# ML estimates for materials that may not exist (not calculations)

[ML-RPBE] La2Ni3Zn(111) (#69): DFT-RPBE adsorption energy E_ads of H = -0.57 eV
[an ML model of the study of adsorption in HSE06+D4 (starting from r2SCAN's structures)] Ni5Zn6Ga2(100) (#217): HSE06-D4 Ead of H = -0.64 eV
[an ML model of the study of adsorption in HSE06+D4 (starting from r2SCAN's structures)] RuPdNb2(011) (#51): HSE06-D4 Ead of H = -1.03 eV
[an ML model of the study of adsorption in HSE06 (starting from r2SCAN's structures)] Hf3NH4(0001) (#166): Cl adsorption energy (HSE06) = -1.85 eV